Estimates from a network trained on simulations for possibly hypothetical materials.

RhSbP (space group P2_1/c), C incorporated on the P sublattice, at the defect's most favorable μ limit by ML-r²SCAN with HSE06 band edges (remark: further charges may be stable) -> defect formation energy E^f for a mid-gap Fermi level 3.20 eV
Ra2VO2N2H (space group Pnma) by ML-r²SCAN (remark: without LO-TO splitting) -> highest optical phonon frequency at Γ 3011 cm⁻¹
a-Al0.56Si0.37La0.07O1.685 by an ML model of a learned potential -> density (d) 2.91 g/cm3
(114) VAg3 surface (space group I4/mmm) by ML-r²SCAN+rVV10 -> γ_surf 1.48 J m-2
LiNi2F5 (space group Cmcm) by ML-r²SCAN -> hole effective mass m_p* 9.8 m₀
Cu14Fe23Zr63 amorphous alloy by ML-r²SCAN (remark: a learned potential made the glass) -> mass per unit volume 7.00 g/cm3
amorphous Nb54Ti25Si14Ge7 oxide by ML-r²SCAN+rVV10 (remark: a learned potential made the glass) -> tensile modulus 74 GPa
Sm4Mo2HC4N (space group Pmm2), (001) surface by ML-r²SCAN -> γ_surf 1.19 J m-2
a-B45Zr55 by ML-r²SCAN (remark: a learned potential made the glass) -> mass per unit volume 5.99 g/cm3
HfZr3Sb (space group Pm-3m) by ML-r²SCAN -> plasma energy 4.55 eV
W2B (001) (I4/mcm) deposited on SrGa4O7 (100) (C2/c), coincidence cell 2 by ML-r²SCAN+rVV10 (remark: this method failed a lab check) -> W_sep 2.99 J m-2
amorphous Hf76B24 oxide by ML-r²SCAN+rVV10 (remark: a learned potential made the glass) -> mass per unit volume 8.10 g/cm3
(10-14) ScZr2C3 surface (space group P6_3/mmc) by ML-r²SCAN -> γ_surf 1.98 J m-2
(10-10) Re2OsC surface (space group P6_3/mmc) by an ML model of the study of adsorption in HSE06 (starting from r²SCAN's structures) -> H adsorption energy (HSE06) -1.09 eV
amorphous Ge14Se81Te5 by ML-r²SCAN (remark: a learned potential made the glass) -> DC dielectric constant 8.9
YF3 (010) (Pnma) deposited on LiH (100) (Fm-3m) by ML-r²SCAN+rVV10 with HSE06 band edges -> valence band lineup (YF3 measured from LiH) -5.72 eV
Pt3As2Te2 (space group C2/m) by ML-r²SCAN -> enthalpy of formation -0.32 eV/atom
TiS2 (0001) (P-3m1) deposited on FeAs2 (001) (Pnnm), coincidence cell 3 by ML-r²SCAN+rVV10 (remark: this method failed a lab check) -> W_sep 1.07 J m-2
Ge7S12F4 (space group P-4) by ML-r²SCAN and r²SCAN+rVV10 -> static dielectric constant 6.30
Cs3WO3F3 (space group R3) by ML-r²SCAN -> electron effective mass m* 2.50 m₀
(111) Na3SeF surface (space group Pm-3m) by ML-r²SCAN -> γ_surf 0.53 J m-2
(010) MgMoPt2 surface (space group Pmn2_1) by ML-r²SCAN+rVV10 -> γ_surf 2.08 J m-2
Fe2CoZn (space group Pm-3m) by ML-r²SCAN -> plasma energy 6.13 eV
Mg32C15Ge (space group Im-3m) by ML-HSE06 -> predicted E_g 0.75 eV
Cs2BiCrO4 (space group Cc) by ML-r²SCAN+U -> enthalpy of formation -1.77 eV/atom
K2RbAtAu2O6 (space group P-1) by ML-r²SCAN -> enthalpy of formation -0.87 eV/atom
LaTe2Pb7Br12Cl (space group P-3m1) by ML-r²SCAN+rVV10 -> hole effective mass m_p* 1.73 m₀
AgAsS2 (space group C2/c), interstitial H atom by ML-r²SCAN+rVV10 with HSE06 band edges (remark: further charges may be stable) -> ε(0/+1) − E_v 1.18 eV
film of CuAu (101) on WO3 (001) by ML-r²SCAN+rVV10 with HSE06 band edges -> electron injection barrier 0.32 eV
Sc3WN4 (space group I4/mmm) by ML-r²SCAN -> shear elastic modulus 177 GPa
single-layer WSSe (Se side down)/VN (100) interface by ML-r²SCAN+rVV10 with HSE06 band edges (remark: this method failed a lab check) -> electron injection barrier 0.57 eV
ordered Cs0.5K0.5TaO3 (space group Fm-3m) by ML-r²SCAN -> enthalpy of formation -2.81 eV/atom